Properties predicted by machine learning for known or invented materials (not calculations)

Compound  Symmetry  Method  Hole mass [m_e]
UMn₂CdO₆  R3, no. 146  ML-r2SCAN+U  4